According to ML-r²SCAN+rVV10, the (01$\bar{1}$2) K$_{2}$BaO$_{2}$ surface in P$\bar{3}$m1, #164 has an IP of 2.4 eV.
According to ML-r²SCAN+rVV10, the (0001) surface of AlPO3 in R-3 has an IP of 6.3 eV.
At the ML-r²SCAN+rVV10 level, the (100) CsSmGeS$_{4}$ surface in P2$_{1}$2$_{1}$2$_{1}$, #19 (remark: 4f levels left out) shows an IP of 4.6 eV.
According to ML-r²SCAN+rVV10, the (001) surface of LiTaN2 in Pmmn has an IP of 4.5 eV.
At the ML-r2SCAN level, the (01-12) surface of Sr3Zr2PtO9 in R-3 shows an IP of 4.2 eV.
At the ML-r²SCAN+rVV10 level, the (001) Ge$_{2}$Se$_{3}$ surface in C2/m, #12 shows an IP of 5.9 eV.
At the ML-r²SCAN+U+rVV10 level, the (201) SrMgO$_{2}$ surface in Cmme, #67 shows an IP of 4.1 eV.
According to ML-r²SCAN+U, the (150) CaY$_{2}$TiO$_{6}$ surface in Cmcm, #63 has an IP of 5.9 eV.
According to ML-r²SCAN+rVV10, the (101) CsGaCl$_{4}$ surface in Pnma, #62 has an IP of 7.5 eV.
At the ML-r2SCAN level, the (01$\bar{1}$2) MgSi$_{4}$C$_{4}$O surface in P$\bar{3}$m1, #164 shows an IP of 4.7 eV.
According to ML-r2SCAN, the (100) K$_{2}$ZnSn surface in Cmcm, #63 has an IP of 1.7 eV.
At the ML-r²SCAN+rVV10 level, the (010) surface of Ti3ZrO8 in Immm shows an IP of 7.7 eV.
At the ML-r²SCAN+rVV10 level, the (001) RbGaBr$_{3}$ surface in P2$_{1}$/c, #14 shows an IP of 6.3 eV.
At the ML-r²SCAN+rVV10 level, the (100) B(NO$_{2}$)(NO$_{3}$)$_{4}$ surface in I$\bar{4}$, #82 shows an IP of 8.5 eV.
According to ML-r2SCAN, the (11$\bar{2}$2) SrCO$_{3}$ surface in P6$_{3}$/mmc, #194 has an IP of 5.3 eV.
At the ML-r²SCAN+rVV10 level, the (001) Cd$_{2}$SnRb$_{2}$I$_{2}$ surface in P$\bar{4}$m2, #115 shows an IP of 2.9 eV.
According to ML-r²SCAN+U+rVV10, the (201) BaCu$_{4}$O$_{5}$ surface in Pmmn, #59 has an IP of 4.6 eV.
At the ML-r2SCAN level, the (0001) Li$_{3}$AlF$_{6}$ surface in R$\bar{3}$, #148 shows an IP of 8.4 eV.
According to ML-r2SCAN, the (012) Li$_{2}$UW$_{2}$O$_{10}$ surface in P$\bar{1}$, #2 has an IP of 7.9 eV.
At the ML-r²SCAN+rVV10 level, the (01$\bar{1}$5) Mg$_{2}$CdS$_{3}$ surface in P$\bar{3}$m1, #164 shows an IP of 5.7 eV.
According to ML-r²SCAN+U, the (0001) surface of CoTiNbO6 in P-31c has an IP of 8.0 eV.
According to ML-r2SCAN, the (100) NaBiP$_{4}$O$_{12}$ surface in P2$_{1}$/c, #14 has an IP of 7.9 eV.
At the ML-r²SCAN+rVV10 level, the (10$\bar{1}$4) ordered Zn$_{0.2}$Cd$_{0.8}$S surface in R3m, #160 shows an IP of 6.1 eV.
At the ML-r2SCAN level, the (100) Cs$_{2}$CuAsSe$_{4}$ surface in I$\bar{4}$, #82 shows an IP of 4.7 eV.
According to ML-r2SCAN, the (210) BaMnTaN$_{3}$ surface in Pnma, #62 has an IP of 2.9 eV.
According to ML-r2SCAN, the (01$\bar{1}$2) GaB$_{10}$C$_{2}$N$_{11}$ surface in R3m, #160 has an IP of 5.5 eV.
According to ML-r2SCAN, the (011) Sr$_{9}$Fe$_{4}$Sn$_{2}$O$_{15}$ surface in Immm, #71 has an IP of 3.0 eV.
At the ML-r2SCAN level, the (100) surface of IrGeSe in P21/c shows an IP of 5.5 eV.
According to ML-r²SCAN+rVV10, the (0001) GaAlO$_{3}$ surface in R$\bar{3}$, #148 has an IP of 6.8 eV.
According to ML-r²SCAN+rVV10, the (010) surface of Cs2MgS2 in Ibam has an IP of 3.3 eV.
According to ML-r2SCAN, the (001) surface of KLi2PTe4 in I-42m has an IP of 5.2 eV.
According to ML-r2SCAN, the (11$\bar{1}$) surface of Bi$_{2}$O$_{2}$(SeO$_{4}$) in C2/c, #15 has an IP of 6.3 eV.